Estimated by a model fitted to DFT

2H-tungsten disulphide, Na-Mo pair (Na_{i}–Mo_{W}) by ML-predicted hybrid DFT (HSE06) → binding energy (positive if they attract) (Fermi level at the conduction band's bottom) -0.1 eV
o-hafnium dioxide (No. 29), O-Lu pair (O_{Hf}–Lu_{Hf}) by ML-hybrid DFT (HSE06) → binding energy (positive if they attract) (Lu_Hf(-1) + O_Hf(-1) → Lu_Hf–O_Hf(-2)) 0.34 eV
4H-carborundum, Mg-Ge pair (Mg_{Si}–Ge_{C}) by estimated hybrid DFT (HSE06) → binding energy (positive if they attract) (Fermi level at the conduction band's bottom) -0.27 eV
monoclinic ordered Hf0.5Zr0.5O2 (No. 7), Y-Na pair (Y_{Zr}–Na_{Zr}), an ordered alloy by ML-hybrid DFT (HSE06) → binding energy (positive if they attract) (between neutral defects) 0.77 eV
ZnS (F-43m), La migration by the vacancy mechanism, zinc-blende, on Zn's site, paired with a vacancy of Zn, charge -1 by ML-predicted DFT (r2SCAN) → migration barrier 1.92 eV
wurtzite gallium(III) nitride, Mo-Hf pair (Mo_{Ga}–Hf_{Ga}) by ML-predicted hybrid DFT (HSE06) → binding energy (positive if they attract) (Hf_Ga(+1) + Mo_Ga(0) → Hf_Ga–Mo_Ga(+1)) 0.25 eV
diamond-cubic Ge (Fd-3m), As on Ge's site next to O on Ge's site by estimated hybrid DFT (HSE06) → binding energy (positive if they attract) (between neutral defects) 1.05 eV
cubic Y2O3 (Ia-3), F on O's site next to Mo on Y's site by estimated hybrid DFT (HSE06) → binding energy (positive if they attract) (between neutral defects) 0.74 eV
rhombohedral perovskite lanthanum aluminum oxide, Cu-Nb pair (Cu_{i}–Nb_{Al}) by estimated hybrid DFT (HSE06) → binding energy (positive if they attract) (Nb_Al(+1) + Cu_i(+1) → Nb_Al–Cu_i(+2)) 0.2 eV
w-aluminium nitride, Y-Sn pair (Y_{Al}–Sn_{Al}) by estimated hybrid DFT (HSE06) (remark: shallow levels aren't counted) → transition level above valence band (+1/-1) 4.37 eV
alpha-quartz germanium oxide, Si-Cl pair (Si_{O}–Cl_{O}) by ML-hybrid DFT (HSE06) → binding energy (positive if they attract) (Cl_O(+1) + Si_O(+2) → Cl_O–Si_O(+3)) -0.44 eV
zincblende aluminium arsenide, Sr-Li pair (Sr_{Al}–Li_{Al}) by ML-hybrid DFT (HSE06) (remark: shallow levels aren't counted) → transition level above valence band (-2/-3) 1.4 eV
zincblende gallium(III) antimonide (No. 216), H-S pair (H_{i}–S_{Sb}) by ML-estimated hybrid DFT (HSE06) → binding energy (positive if they attract) (Fermi level at mid-gap) 0.94 eV
hexagonal ZnO (zinc(II) oxide) (No. 186), C hopping between interstitial positions, wurtzite, neutral by ML-DFT (r2SCAN) → migration barrier 1.41 eV
monoclinic InGaZnO4 (indium gallium zinc oxide) (No. 10), Mn-Ba pair (Mn_{i}–Ba_{Ga}), an ordered alloy by ML-hybrid DFT (HSE06) (remark: shallow levels aren't counted) → transition level above valence band (+1/0) 2.6 eV
α-stannous oxide (No. 129), C-Al pair (C_{Sn}–Al_{Sn}) by estimated hybrid DFT (HSE06) → binding energy (positive if they attract) (Al_Sn(+1) + C_Sn(+2) → Al_Sn–C_Sn(+3)) 0.24 eV
hexagonal BN (boron nitride) (No. 194), Cr hopping between interstitial positions, hexagonal, +2 charge state by surrogate DFT (r2SCAN) → migration barrier 0.54 eV
tetragonal HfSiO4 (hafnium orthosilicate) (No. 141), Sn-Cl pair (Sn_{Si}–Cl_{O}) by surrogate hybrid DFT (HSE06) (remark: shallow levels aren't counted) → transition level above valence band (-1/-3) 6.77 eV
theta-aluminium oxide (No. 12), Sc-Nb pair (Sc_{Al}–Nb_{Al}) by surrogate hybrid DFT (HSE06) → binding energy (positive if they attract) (Nb_Al(+1) + Sc_Al(0) → Nb_Al–Sc_Al(+1)) 0.13 eV
diamond cubic elemental silicon (No. 227), K-Pd pair (K_{i}–Pd_{Si}) by ML-estimated hybrid DFT (HSE06) → binding energy (positive if they attract) (Pd_Si(-1) + K_i(+1) + e⁻ → Pd_Si–K_i(-1)) 0.76 eV
monoclinic ZrO2 (zirconium oxide) (No. 14), Zr-vacancy-assisted migration of Zr-site Fe, monoclinic, -4 charge state by estimated DFT (r2SCAN) → migration barrier 2.32 eV
bixbyite In2O3 (Ia-3), Ge on In's site next to Re on In's site by surrogate hybrid DFT (HSE06) (remark: shallow levels aren't counted) → transition level above valence band (+3/+2) 2.04 eV
SnO2 (P42/mnm), Mn migration by the vacancy mechanism, rutile, on Sn's site, paired with a vacancy of Sn, charge -3 by ML-DFT (r2SCAN) → migration barrier 3.15 eV
cubic CaF2 (calcium difluoride) (No. 225), As hopping between interstitial positions, fluorite-type, +1 charge state by estimated DFT (r2SCAN) → migration barrier 1.24 eV